- BaAgP (0001)/cubic HfO₂ (110) heterojunction: ML-r²SCAN+rVV10 with HSE06 band edges valence band lineup (film measured from the substrate) 4.5 eV